Ho2Ta3Mn2Ge5Pt6 in P-42m; ML-DFT (r2SCAN); hyperbolic spectral bandwidth Δ(ħω): 0.000 eV
Ba2SrScPt in P4/mmm; ML-DFT (r2SCAN); hyperbolic spectral bandwidth Δ(ħω): 0.000 eV
BaLaBi2 in P4/mmm; ML-r2SCAN+rVV10; hyperbolic spectral bandwidth Δ(ħω): 0.004 eV
Mg4Ca5 in C2/m; ML-DFT (r2SCAN); hyperbolic spectral bandwidth Δ(ħω): 0.000 eV
Pd4IrCo3Ca2 in P-4m2; ML-DFT (r2SCAN); hyperbolic spectral bandwidth Δ(ħω): 0.000 eV
Au2Ga9MnLaSr2 in I4mm; ML-DFT (r2SCAN); hyperbolic spectral bandwidth Δ(ħω): 0.000 eV
Pd6ZrY in P4/mmm; ML-DFT (r2SCAN); hyperbolic spectral bandwidth Δ(ħω): 0.000 eV
In2PdTe4 in C222; ML-r2SCAN+rVV10; hyperbolic spectral bandwidth Δ(ħω): 0.001 eV
Ir2Co10Zn11Ba2 in Pmma; ML-DFT (r2SCAN); hyperbolic spectral bandwidth Δ(ħω): 0.000 eV
Pt15Pd4Ag2Mg30Ca6 in R-3m; ML-DFT (r2SCAN); hyperbolic spectral bandwidth Δ(ħω): 0.000 eV
Bi2BaRb in P4/mmm; ML-r2SCAN+rVV10; hyperbolic spectral bandwidth Δ(ħω): 1.168 eV
CaFe9Ni5P7H in C2; ML-DFT (r2SCAN); hyperbolic spectral bandwidth Δ(ħω): 0.000 eV
Mo9Si in P21/c; ML-DFT (r2SCAN); hyperbolic spectral bandwidth Δ(ħω): 0.000 eV
Ir3CuGa2Ca6 in C222; ML-DFT (r2SCAN); hyperbolic spectral bandwidth Δ(ħω): 0.000 eV
PdRhFeMo in I-4m2; ML-DFT (r2SCAN); hyperbolic spectral bandwidth Δ(ħω): 0.000 eV
W2Ta in I4/mmm; ML-DFT (r2SCAN); hyperbolic spectral bandwidth Δ(ħω): 0.000 eV
BaSrCu4 in P42/mnm; ML-DFT (r2SCAN); hyperbolic spectral bandwidth Δ(ħω): 0.000 eV
GaRu3GeAs in Amm2; ML-DFT (r2SCAN); hyperbolic spectral bandwidth Δ(ħω): 0.001 eV
Cr3Fe2Ir3 in Immm; ML-DFT (r2SCAN); hyperbolic spectral bandwidth Δ(ħω): 0.000 eV
SrPdMn2 in Cmcm; ML-DFT (r2SCAN); hyperbolic spectral bandwidth Δ(ħω): 0.000 eV
HoPtPb in I4mm; ML-DFT (r2SCAN); hyperbolic spectral bandwidth Δ(ħω): 0.000 eV
Al5Zn3 in Cmmm; ML-DFT (r2SCAN); hyperbolic spectral bandwidth Δ(ħω): 0.000 eV
Zn6TlGa12 in R-3m; ML-DFT (r2SCAN); hyperbolic spectral bandwidth Δ(ħω): 0.000 eV
LaAgGe2Ti4 in P4/mmm; ML-DFT (r2SCAN); hyperbolic spectral bandwidth Δ(ħω): 0.000 eV
GaCu3Y2Ge4 in P-4m2; ML-DFT (r2SCAN); hyperbolic spectral bandwidth Δ(ħω): 0.000 eV
Sr2Ag3IGa4 in P-4m2; ML-DFT (r2SCAN); hyperbolic spectral bandwidth Δ(ħω): 0.000 eV
MnPd4In in C2/m; ML-DFT (r2SCAN); hyperbolic spectral bandwidth Δ(ħω): 0.000 eV
Y4Ta6Ge4Mo4C7 in Imm2; ML-DFT (r2SCAN); hyperbolic spectral bandwidth Δ(ħω): 0.000 eV
Ga4RhOs2Sc in R-3m; ML-DFT (r2SCAN); hyperbolic spectral bandwidth Δ(ħω): 0.000 eV
Y2Cu2Ga3 in C2/m; ML-DFT (r2SCAN); hyperbolic spectral bandwidth Δ(ħω): 0.000 eV
Nb3PbSe6 in P6_3/mcm; ML-DFT (r2SCAN); hyperbolic spectral bandwidth Δ(ħω): 0.101 eV
Sn3AgPd in P2_1/m; ML-DFT (r2SCAN); hyperbolic spectral bandwidth Δ(ħω): 0.000 eV